* LaCoZrV2 (I-4m2): ML-r2SCAN meta-GGA formation energy 0.11 eV per atom